Estimated by a model fitted to DFT

According to ML-r2SCAN+rVV10, the BAs(111)B [F-43m]/WSe2(0001) [P63/mmc] interface has a work of interfacial separation of 0.39 J m⁻².
According to ML-r2SCAN+rVV10, the Mo2N(001) [I41/amd]/InGaO3(11-20) [P63/mmc] interface (remark: this method failed a lab check: work of separation) has a work of interfacial separation of 2.26 J m⁻².
According to ML-r2SCAN+rVV10, the SiGe(110) [F-43m]/Gd3NbO7(100) [Cmcm] interface has a work of interfacial separation of 1.43 J m⁻².
According to ML-r2SCAN+rVV10, Pmmn Ag3Sn(001) on Fdd2 Ba3P4(010) (remark: this method failed a lab check: work of separation) has a work of interfacial separation of 0.87 J m⁻².
According to ML-r2SCAN+rVV10, Ti(0001) on TaN(001) (rock salt structure) (remark: this method has passed no lab check, and failed one on pairs that react) has a work of separation (WoS) of 3.69 J m⁻².
At the ML-r2SCAN+rVV10 level, the LuPd(100) [Pm-3m]/MgWO4(010) [P2/c] interface (remark: this method failed a lab check: work of separation) shows a work of interfacial separation of 2.42 J m⁻².
According to ML-r2SCAN+rVV10, the TiB(001) [Pnma]/Ru5Si3(010) [Pbam] interface has a work of interfacial separation of 4.93 J m⁻².
At the ML-r2SCAN+rVV10 level, the MoO2(100) [P21/c]/Ti2O(0001) [P-3m1] interface shows a work of interfacial separation of 4.82 J m⁻².